# Properties predicted by machine learning for materials that may not exist

According to ML-RPBE, the (001) face of Ge₂Ir (Pnnm) has a work function φ of 4.43 eV.
According to ML-r2SCAN+rVV10 with HSE06 band edges, a film of BeSe(100) (F-43m) on LaAlO₃(100) (Pm-3m) has a VBO (BeSe relative to LaAlO₃) of 2.53 eV.